Estimated by a model fitted to DFT

* ferroelectric orthorhombic HfO2, interstitial Ni next to interstitial Ni: surrogate HSE06 binding energy (positive if they attract) (Ni_i(0) + Ni_i(0) → Ni_i–Ni_i(0)) 0.52 eV